Machine-learning estimates, not calculations

Calculations on CuPd(110) on Sr-ended SrHfO3(010) (orthorhombic perovskite structure) with ML-r2SCAN+rVV10 (remark: this method failed a lab check: a work of adhesion's change between two substrates) yield an interfacial cleavage energy of 1.1 J/m^2.
With ML-r2SCAN+rVV10, we obtain for WS<sub>2</sub>(0001) (P6<sub>3</sub>/mmc) on Li<sub>2</sub>O(111) (Fm-3m) a work of separation (WoS) of 0.4 J/m^2.
With ML-r2SCAN+rVV10, we obtain for P-3m1 Sb2Te(0001) on P4/nmm ZrSiSe(001) a work of separation (WoS) of 0.3 J/m^2.
Calculations on K<sub>2</sub>PtS<sub>2</sub>(001) (Immm) on Cu<sub>3</sub>TaSe<sub>4</sub>(100) (P-43m) with ML-r2SCAN+rVV10 yield a work of separation (WoS) of 0.8 J/m^2.
With ML-r2SCAN+rVV10, we obtain for Cr<sub>5</sub>B<sub>3</sub>(001) (I4/mcm) on Li(100) (Im-3m) a work of separation (WoS) of 2.5 J/m^2.
With ML-r2SCAN+rVV10, we obtain for ZrMo<sub>2</sub>O<sub>8</sub>(11-1) (C2/c) on ZrS<sub>2</sub>(0001) (P-3m1) a work of separation (WoS) of 0.3 J/m^2.
With ML-r2SCAN+rVV10, we obtain for TaC(100) (Fm-3m) on Hf<sub>5</sub>Te<sub>4</sub>(110) (I4/m) a work of separation (WoS) of 1.4 J/m^2.
Calculations on Fe(110) on MgO(110) (rock salt structure) with ML-r2SCAN+rVV10 (remark: this method failed a lab check: a work of adhesion's change between two substrates) yield an interfacial cleavage energy of 2.1 J/m^2.
Calculations on Co<sub>2</sub>MnSn(111) (Fm-3m) on Ag(100) (Fm-3m) with ML-r2SCAN+rVV10 yield a work of separation (WoS) of 2.7 J/m^2.
Calculations on CsAuCl<sub>3</sub>(112) (I4/mmm) on DyCl<sub>3</sub>(021) (Cmcm) with ML-r2SCAN+rVV10 yield a work of separation (WoS) of 0.2 J/m^2.
Calculations on Pnma BaI2(001) on Cmcm CaPtO3(001) with ML-r2SCAN+rVV10 yield a work of separation (WoS) of 0.8 J/m^2.
With ML-r2SCAN+rVV10, we obtain for Nb<sub>3</sub>Pt(110) (Pm-3n) on Mo<sub>2</sub>GaC(0001) (P6<sub>3</sub>/mmc) a work of separation (WoS) of 5 J/m^2.
Calculations on Pnma ThSe2(101) on F-43m GaSb(110) with ML-r2SCAN+rVV10 yield a work of separation (WoS) of 0.5 J/m^2.
Calculations on SrCaSn(001) (Pnma) on Sr<sub>2</sub>Sn(001) (Pnma) with ML-r2SCAN+rVV10 yield a work of separation (WoS) of 1.3 J/m^2.
With ML-r2SCAN+rVV10, we obtain for Cr<sub>5</sub>B<sub>3</sub>(001) (I4/mcm) on W(100) (Pm-3n) a work of separation (WoS) of 6.5 J/m^2.
Calculations on MgAg(110) (Pm-3m) on Mg<sub>2</sub>Sn(110) (Fm-3m) with ML-r2SCAN+rVV10 (remark: this method failed a lab check: work of separation) yield a work of separation (WoS) of 1.6 J/m^2.
With ML-r2SCAN+rVV10, we obtain for TaN(10-11) (P-6m2) on Li(110) (Im-3m) a work of separation (WoS) of 2 J/m^2.
With ML-r2SCAN+rVV10, we obtain for Cr(110) (Im-3m) on TaO<sub>2</sub>(100) (P4<sub>2</sub>/mnm) a work of separation (WoS) of 2.5 J/m^2.
Calculations on Ti<sub>3</sub>AlC<sub>2</sub>(0001) (P6<sub>3</sub>/mmc) on Zr<sub>5</sub>Al<sub>3</sub>C(0001) (P6<sub>3</sub>/mcm) with ML-r2SCAN+rVV10 yield a work of separation (WoS) of 3.7 J/m^2.
With ML-r2SCAN+rVV10, we obtain for TiGa<sub>3</sub>(101) (I4/mmm) on NaI(100) (Fm-3m) (remark: this method failed a lab check: work of separation) a work of separation (WoS) of 0.4 J/m^2.
Calculations on P-3m1 SnS2(0001) on P63mc AlN(0001)A with ML-r2SCAN+rVV10 yield a work of separation (WoS) of 1 J/m^2.
With ML-r2SCAN+rVV10, we obtain for YAg(110) (Pm-3m) on Ba<sub>2</sub>NF(10-14) (R-3m) (remark: this method failed a lab check: work of separation) a work of separation (WoS) of 1.2 J/m^2.
With ML-r2SCAN+rVV10, we obtain for C2/m NbAs2(001) on Pnnm Zr2Se(100) a work of separation (WoS) of 2 J/m^2.
Calculations on Pm-3m LaPb3(110) on Fm-3m Ir(100) with ML-r2SCAN+rVV10 yield a work of separation (WoS) of 3.5 J/m^2.